* interface of β-Al₀.₅In₀.₅GaO₃ with β-(Al₀.₃₇₅Ga₀.₆₂₅)₂O₃, strained to β-AlGaO₃ (010): an ML model of a dielectric-dependent hybrid with spin–orbit coupling (remark: this method failed a lab check) electron barrier from the first layer into the second 1.0 eV
* interface of β-Al₀.₇₅In₀.₅Ga₀.₇₅O₃ with β-Ga₂O₃, strained to β-In₀.₂₅Ga₁.₇₅O₃ (−201): an ML model of a dielectric-dependent hybrid with spin–orbit coupling (remark: this method failed a lab check) electron barrier from the first layer into the second -0.3 eV
* interface of KTaO₃ with SrHfO₃, strained to NdScO₃ (001): an ML model of a dielectric-dependent hybrid with spin–orbit coupling (remark: this method failed a lab check) electron barrier from the first layer into the second 2.3 eV
* Ba0.5Pb0.5Hf0.25Sn0.75O3/LaInO3 on Ba0.5Sr0.5Hf0.5Sn0.5O3(001): an ML model of a dielectric-dependent hybrid with spin–orbit coupling (remark: this method failed a lab check) electron barrier from the first layer into the second 0.6 eV
* interface of BiScO₃ with AgNbO₃, strained to BiAlO₃ (001): an ML model of a dielectric-dependent hybrid with spin–orbit coupling (remark: this method failed a lab check) electron barrier from the first layer into the second -1.5 eV
* interface of K₀.₅Na₀.₅NbO₃ with NaTaO₃, strained to LaAlO₃ (001): an ML model of a dielectric-dependent hybrid with spin–orbit coupling (remark: this method failed a lab check) electron barrier from the first layer into the second 1.0 eV
* Ba0.5Sr0.5HfO3/SrSnO3 on Sr0.5Pb0.5HfO3(001): an ML model of a dielectric-dependent hybrid with spin–orbit coupling (remark: this method failed a lab check) electron barrier from the first layer into the second -2.1 eV
* interface of Ba₀.₅Pb₀.₅TiO₃ with LaGaO₃, strained to KSbO₃ (001): an ML model of a dielectric-dependent hybrid with spin–orbit coupling (remark: this method failed a lab check) electron barrier from the first layer into the second 2.1 eV
* interface of Ba₀.₅Pb₀.₅Hf₀.₇₅Ti₀.₂₅O₃ with SrZrO₃, strained to BaTiO₃ (001): an ML model of a dielectric-dependent hybrid with spin–orbit coupling (remark: this method failed a lab check) electron barrier from the first layer into the second 1.2 eV
* interface of LaScO₃ with Sr₀.₅Ca₀.₅Zr₀.₇₅Ti₀.₂₅O₃, strained to Ba₀.₅Pb₀.₅SnO₃ (001): an ML model of a dielectric-dependent hybrid with spin–orbit coupling (remark: this method failed a lab check) electron barrier from the first layer into the second -1.7 eV
* interface of PbHf₀.₂₅Ti₀.₇₅O₃ with NaTa₀.₅Sb₀.₅O₃, strained to SrTiO₃ (001): an ML model of a dielectric-dependent hybrid with spin–orbit coupling (remark: this method failed a lab check) electron barrier from the first layer into the second 1.1 eV
* interface of PbZr₀.₂₅Ti₀.₇₅O₃ with NaSbO₃, strained to GdScO₃ (001): an ML model of a dielectric-dependent hybrid with spin–orbit coupling (remark: this method failed a lab check) electron barrier from the first layer into the second -1.2 eV
* interface of SrSn₀.₅Ti₀.₅O₃ with BiGaO₃, strained to GdScO₃ (001): an ML model of a dielectric-dependent hybrid with spin–orbit coupling (remark: this method failed a lab check) electron barrier from the first layer into the second -0.8 eV
* interface of PbHfO₃ with SrTiO₃, strained to SrTiO₃ (001): an ML model of a dielectric-dependent hybrid with spin–orbit coupling (remark: this method failed a lab check) electron barrier from the first layer into the second -0.3 eV
* interface of LaAl₀.₅Y₀.₅O₃ with La₀.₅Y₀.₅ScO₃, strained to Ca₀.₅Pb₀.₅HfO₃ (001): an ML model of a dielectric-dependent hybrid with spin–orbit coupling (remark: this method failed a lab check) electron barrier from the first layer into the second -0.4 eV
* PbZr0.25Ge0.75O3/LaLuO3 on PbSnO3(001): an ML model of a dielectric-dependent hybrid with spin–orbit coupling (remark: this method failed a lab check) electron barrier from the first layer into the second 3.3 eV